{"compound": "ZrGeTe3O", "space_group": "Cmc2_1", "method": "ML-r2SCAN+rVV10 and r2SCAN", "Fröhlich coupling constant α for electrons": 0.47}